# Surrogate-model predictions (not first-principles results)

[ML-DFT-r2SCAN] LaYMgGa (space group F4̄3m, #216): stiffness matrix element C11 = 73 GPa
[ML-DFT-r2SCAN] Dy₄CrGa₁₂ (space group Im3̄m, #229): stiffness matrix element C11 = 149 GPa
[ML-r2SCAN+U and HSE06] LaTiNbO₆ (space group P312, #149): stiffness matrix element C11 = 266 GPa
[ML-DFT-r2SCAN] NaMnO₄ (space group Cmcm, #63): stiffness matrix element C11 = 53 GPa